Surrogate-model predictions (not simulated directly):

With ML-r²SCAN, we obtain for the (101) surface of NiSc (P4/mmm) a r²SCAN adsorption energy of C of 1.57 eV.